Machine-learning estimates, not calculations

{"formula": "monoclinic MoO2(10-1)/RbLuS2(10-14) stack", "xc": "ML-estimated r2SCAN+rVV10", "remark": "this method failed a lab check: work of separation", "interfacial work of separation [J/m^2]": 0.57}
{"formula": "Cmcm TaB(111) on P4/mmm TaRu(110)", "xc": "ML-estimated r2SCAN+rVV10", "interfacial work of separation [J/m^2]": 5.31}
{"formula": "PrB6(111)/TmTl(110) stack", "xc": "ML-estimated r2SCAN+rVV10", "interfacial work of separation [J/m^2]": 1.94}
{"formula": "RuAl(110)/InAs(100) stack", "xc": "ML-estimated r2SCAN+rVV10", "remark": "this method failed a lab check: work of separation", "interfacial work of separation [J/m^2]": 2.39}
{"formula": "Ti3AlC2(0001)/Fe2B(101) stack", "xc": "ML-estimated r2SCAN+rVV10", "interfacial work of separation [J/m^2]": 4.9}
{"formula": "NdSb(100)/Nb5B6(010) stack", "xc": "ML-estimated r2SCAN+rVV10", "interfacial work of separation [J/m^2]": 2.67}
{"formula": "V(100)/AlN(10-10) stack", "xc": "ML-estimated r2SCAN+rVV10", "remark": "this method failed a lab check: work of separation", "interfacial work of separation [J/m^2]": 2.84}
{"formula": "I4/mmm BaO2(001) on I-42d MgSiAs2(001)", "xc": "ML-estimated r2SCAN+rVV10", "interfacial work of separation [J/m^2]": 0.38}
{"formula": "Fm-3m Co2MnSi(110) on Pnma Pd3B(001)", "xc": "ML-estimated r2SCAN+rVV10", "interfacial work of separation [J/m^2]": 3.69}
{"formula": "Ru(10-10)/RhTe(10-11) stack", "xc": "ML-estimated r2SCAN+rVV10", "interfacial work of separation [J/m^2]": 3.2}
{"formula": "Ce(111) on TiSi-ended Ti5Si3(0001) (Mn5Si3 structure)", "xc": "ML-estimated r2SCAN+rVV10", "remark": "this method has passed no lab check, and failed one on pairs that react", "interfacial work of separation [J/m^2]": 2.72}
{"formula": "Ru(0001)/TaB2(0001) stack", "xc": "ML-estimated r2SCAN+rVV10", "interfacial work of separation [J/m^2]": 5.89}